These calculated values have been blurred a little, so none is exact

Compound	System	Functional	Association energy for Te_As(+1) + Te_As(+1) → Te_As–Te_As(+2) [eV]
zinc-blende GaAs	nearest-neighbour configuration of substitutional Te on the As site and a single Te atom replacing As	approximate HSE06	-0.29